ML-r2SCAN+rVV10 gives Sr2SnBiP [P21/m] a CBM effective mass of 0.169 m_0.
ML-r2SCAN predicts that CrO(AsO4) [P2_1/c, no. 14] has a CBM effective mass of 5.5 m_0.
ML-r2SCAN+rVV10 gives Si2B12As13S22 [P42/mnm] a CBM effective mass of 1.87 m_0.
ML-r2SCAN predicts that Cu2HgZrS4 [Cm, no. 8] has a CBM effective mass of 0.56 m_0.
ML-r2SCAN+rVV10 predicts that ZnWO4 (zinc tungsten oxide) [C2/m, no. 12] has a CBM effective mass of 2.47 m_0.
ML-r2SCAN+rVV10 gives GeAs2Se4 [P42/m] a CBM effective mass of 0.66 m_0.
ML-r2SCAN predicts that Tm3Si2O8Cl [C2/c, no. 15] has a CBM effective mass of 0.64 m_0.
ML-r2SCAN+U predicts that In2Co3O8 [P-1] has a CBM effective mass of 5.4 m_0.